Crystal & Theory & Remark & Bond length (mean) [Å] \\
\hline
a-Si-Mg-K-Zn-O (cation ratio Si:Mg:K:Zn = 58:24:10:8) & ML-r²SCAN+rVV10 & a learned potential made the glass & 1.974 \\
amorphous Si68Nb32 oxynitride with 56% N & ML-r²SCAN+rVV10 & a learned potential made the glass & 1.855 \\
amorphous cobalt-silicon-boron (43 at.% Co, 5 at.% Si and 52 at.% B) & ML-r2SCAN & a learned potential made the glass & 2.215 \\
a-Si$_{25.1}$La$_{12.9}$O$_{46.4}$N$_{15.5}$ & ML-r²SCAN+rVV10 & a learned potential made the glass & 2.087 \\
amorphous nickel-palladium-phosphorus-nitrogen (75 at.% Ni, 12 at.% Pd, 6 at.% P and 7 at.% N) & ML-r2SCAN & a learned potential made the glass & 2.494 \\
a-B-P-O (cation ratio B:P = 72:28) & ML-r²SCAN+rVV10 & a learned potential made the glass & 1.451 \\
a-Si$_{33.9}$Mg$_8$O$_{22.7}$N$_{35.4}$ & ML-r²SCAN+rVV10 & a learned potential made the glass & 1.793 \\
a-In-Hf-Zn-O (cation ratio In:Hf:Zn = 68:27:5) & ML-r²SCAN+rVV10 & a learned potential made the glass & 2.134 \\
amorphous arsenic-antimony-tellurium (39 at.% As, 15 at.% Sb and 46 at.% Te) & ML-r²SCAN+rVV10 & a learned potential made the glass & 2.705 \\
amorphous Si67Pt33 oxynitride with 17% N & ML-r²SCAN+rVV10 & a learned potential made the glass & 1.802 \\
a-Ga-Sn-Hf-Zn-O (cation ratio Ga:Sn:Hf:Zn = 30:30:23:17) & ML-r²SCAN+rVV10 & a learned potential made the glass & 2.023 \\
a-Al-Ca-Si-O (cation ratio Al:Ca:Si = 63:31:6) & ML-r²SCAN+rVV10 & a learned potential made the glass & 2.020 \\